| Compound | Symmetry | Method | Remark | Result |
|---|---|---|---|---|
| glassy Te-Ga-S-Ge (24 at.% Ga, 20 at.% S and 10 at.% Ge, balance Te) | - | ML-r2SCAN+rVV10 | a learned potential made the glass | material density 4.86 g/cm³ |
| NaMnP2O7 | P21, No. 4 | ML-r2SCAN+U | - | formation enthalpy -2.43 eV per atom |
| amorphous Si46La39Mg15 oxide | - | ML-DFT (r2SCAN) | a learned potential made the glass | static k value 13.0 |
| (110)-oriented CuTiPt2 surface | Fm-3m, No. 225 | ML-DFT (r2SCAN) | - | surface energy γ 1.68 J m⁻² |
| Rh alloyed with La (T = 450 K) | - | ML-DFT (r2SCAN) | - | grain-boundary segregation free energy ΔG_seg -1.81 eV |
| Ca0.5Pb0.5Zr0.25Hf0.75O3/SrTiO3 heterojunction, (001) orientation, at the in-plane lattice constant of Sr0.5Pb0.5SnO3 | - | an ML model of a dielectric-dependent hybrid + SOC | this method failed a lab check | ΔEc (SrTiO3 relative to Ca0.5Pb0.5Zr0.25Hf0.75O3) -1.79 eV |
| P-3m1 PtSe2(0001) on a P6/mmm HfB2(0001) substrate, fit 2 | - | ML-r2SCAN+rVV10 | this method failed a lab check | ideal work of separation 2.70 J m⁻² |
| Cs2RbVO4 | P2/m, No. 10 | ML-DFT (r2SCAN) | - | electron band mass 2.43 m_e |